| Compound | Symmetry | System | Method | Remark | Charge-state 0 formation energy (E_F at the VB maximum) [eV] |
|---|---|---|---|---|---|
| Zr2N2Se | P63/mmc | Br on Se's site, in the growth that favours it most | ML-r2SCAN with HSE06 band edges | further charges may be stable | 0.3 |
| Bi2OS2 | P4/nmm | C on O's site, in the growth that favours it most | ML-r2SCAN+rVV10 with HSE06 band edges | further charges may be stable | 4.2 |
| K2UO4 | I4/mmm | Cl on O's site, in the growth that favours it most | ML-r2SCAN with HSE06 band edges | further charges may be stable | 1.5 |
| Co2SnO5 | Cmcm | Sn vacancy, in the growth that favours it most | ML-r2SCAN with HSE06 band edges | further charges may be stable | 4.7 |
| orthorhombic Ag₈SnSe₆ | Pna2₁ | Al incorporated on the Sn sublattice, in the growth that favours it most | ML-r2SCAN with HSE06 band edges | further charges may be stable | 0.7 |
| tetragonal Ag₂ScGaSe₄ | I4̄ | vacant Se site, in the growth that favours it most | ML-r2SCAN with HSE06 band edges | further charges may be stable | 2.1 |
| cubic ordered In₁.₅Al₀.₅O₃ | Ia3̄ | vacant In site, in the growth that favours it most | ML-r2SCAN with HSE06 band edges | further charges may be stable | 5.4 |
| Ba2HfSe2S2 | I4/mmm | Se vacancy, in the growth that favours it most | ML-r2SCAN with HSE06 band edges | further charges may be stable | 0.9 |
| orthorhombic Sc₂TiO₅ | Pnma | native O interstitial, in the growth that favours it most | ML-r2SCAN with HSE06 band edges | further charges may be stable | 2.3 |
| orthorhombic YAl₄N₅ | Cmmm | vacant N site, in the growth that favours it most | ML-r2SCAN with HSE06 band edges | further charges may be stable | 1.3 |
| InAlSb2 | P-4m2 | Al vacancy, in the growth that favours it most | ML-r2SCAN+rVV10 with HSE06 band edges | further charges may be stable | 2.4 |
| tetragonal ordered In₀.₅Ga₀.₅As | I4̄2d | C incorporated on the As sublattice, in the growth that favours it most | ML-r2SCAN+rVV10 with HSE06 band edges | further charges may be stable | 2.6 |
| rhombohedral Bi₂TeS₂ | R3̄m | vacant S site, in the growth that favours it most | ML-r2SCAN+rVV10 with HSE06 band edges | further charges may be stable | 1.2 |
| orthorhombic praseodymium orthoborate | - | F incorporated on the O sublattice, in the growth that favours it most | ML-r2SCAN with HSE06 band edges | further charges may be stable | 2.4 |
| orthorhombic Ba₂SrAs₄ | Fdd2 | C incorporated on the As sublattice, in the growth that favours it most | ML-r2SCAN+rVV10 with HSE06 band edges | further charges may be stable | 3.4 |
| tetragonal Ag₂HgSiS₄ | I4̄2m | Al incorporated on the Si sublattice, in the growth that favours it most | ML-r2SCAN with HSE06 band edges | further charges may be stable | 1.0 |
| BeAs2O6 | C2/c | Si on As's site, in the growth that favours it most | ML-r2SCAN with HSE06 band edges | further charges may be stable | 2.0 |
| trigonal ordered Cd₀.₂Mg₀.₈Se | P3₁12 | Cd on the Mg site, in the growth that favours it most | ML-r2SCAN with HSE06 band edges | further charges may be stable | 0.0 |
| cubic Ho₂Mg₁₆Se₁₇S₂ | F4̄3m | N incorporated on the S sublattice, in the growth that favours it most | ML-r2SCAN with HSE06 band edges | further charges may be stable | 2.5 |
| monoclinic diindium trioxide | C2/m | Mn incorporated on the In sublattice, in the growth that favours it most | ML-r2SCAN with HSE06 band edges | further charges may be stable | 0.4 |
| rhombohedral strontium cyanate | R3c | H in an interstitial position, in the growth that favours it most | ML-r2SCAN with HSE06 band edges | further charges may be stable | 2.5 |
| monoclinic CaInF₅ | C2/c | Li in an interstitial position, in the growth that favours it most | ML-r2SCAN with HSE06 band edges | further charges may be stable | 1.7 |
| orthorhombic magnesium selenate | Pnma | F incorporated on the Se sublattice, in the growth that favours it most | ML-r2SCAN with HSE06 band edges | further charges may be stable | 5.4 |
| monoclinic LaAgGe₂S₆ | C2/c | Ag on the S site, in the growth that favours it most | ML-r2SCAN with HSE06 band edges | further charges may be stable | 1.6 |